Learned estimates of DFT results for materials that may not exist (not calculations):

ML-r2SCAN meta-GGA run on tetragonal AlAuPt2 (space group P4/nmm) finished: shear modulus = 50 GPa
ML-r2SCAN meta-GGA run on tetragonal AgHfTi (space group I4mm) finished: estimated band gap = 0.0 eV
ML-r2SCAN+rVV10 with HSE06 band edges run on chalcopyrite AgGaTe2(101) with a rhombohedral Ga2O3(01-12) overlayer finished: valence offset (film less substrate) = -3.1 eV
ML-r2SCAN+rVV10 run on Sc2CSe (space group P-3m1), (0001) surface finished: surface energy = 1.1 J/m2